KNbO3/KTa0.5Nb0.5O3 on PbZr0.5Hf0.5O3(001) by an ML model of a dielectric-dependent hybrid + spin-orbit coupling (remark: this method failed a lab check) => hole barrier from the first layer into the second 0.17 eV
Pb0.5Ca0.5TiO3/LaLu0.5Al0.5O3 grown on NaNbO3(001) by an ML model of a dielectric-dependent hybrid + spin-orbit coupling (remark: this method failed a lab check) => hole barrier from the first layer into the second 1.12 eV
SrSnO3/KTa0.5Nb0.5O3 on KTaO3(001) by an ML model of a dielectric-dependent hybrid + spin-orbit coupling (remark: this method failed a lab check) => hole barrier from the first layer into the second -0.56 eV
AgNbO3/LaScO3 on KTaO3(001) by an ML model of a dielectric-dependent hybrid + spin-orbit coupling (remark: this method failed a lab check) => hole barrier from the first layer into the second 0.81 eV
SrSnO3/LaSc0.5Ga0.5O3 grown on SrZr0.75Sn0.25O3(001) by an ML model of a dielectric-dependent hybrid + spin-orbit coupling (remark: this method failed a lab check) => hole barrier from the first layer into the second -0.63 eV
SrHfO3/AgNbO3 grown on BiScO3(001) by an ML model of a dielectric-dependent hybrid + spin-orbit coupling (remark: this method failed a lab check) => hole barrier from the first layer into the second -1.28 eV
Ba0.5Sr0.5Zr0.5Ti0.5O3/LaScO3 on PbSnO3(001) by an ML model of a dielectric-dependent hybrid + spin-orbit coupling (remark: this method failed a lab check) => hole barrier from the first layer into the second -0.06 eV
Sr0.5Ba0.5HfO3/NaSbO3 grown on CaTiO3(001) by an ML model of a dielectric-dependent hybrid + spin-orbit coupling (remark: this method failed a lab check) => hole barrier from the first layer into the second 0.78 eV